Formula & Symmetry & System & Method & Remark & Result \\
\hline
AlGaN2(000-1) contacted by LaPd5 & - & - & ML-r2SCAN with HSE06 band edges & this method failed a lab check & n-type Schottky barrier 3.01 eV \\
AlGeP & No. 156 & - & ML-r2SCAN and r2SCAN+rVV10 & - & high-frequency dielectric constant 10.0 \\
Sr2Pd3Sb & R-3m & neutral Sb vacancy, Sb-rich & ML-r²SCAN & - & defect formation energy 2.31 eV \\
NaSrH2O2 & P1 & - & ML-r²SCAN & - & static dielectric constant 9.8 \\
RbBr(110) (Fm-3m)/TiO2(101) (I41/amd) & - & - & ML-r2SCAN+rVV10 & this method failed a lab check & work of separation per unit area 0.41 J m-2 \\
amorphous Se28Sb26Ga10S36 & - & - & ML-HSE06 & a learned potential made the glass & estimated band gap Eg excluding band-tail states 2.02 eV \\
interface of AlSb0.125As0.875 with Cd0.4375Zn0.5625S, coherently strained to (110)-oriented InP & - & - & ML-HSE06 + SOC & this method failed a lab check & valence band offset (first layer relative to the second layer) 1.17 eV \\
Fe(110) on top of orthorhombic perovskite-type YAlO3(001) & - & - & ML-r2SCAN+rVV10 & this method failed a lab check & interface separation energy 1.88 J m-2 \\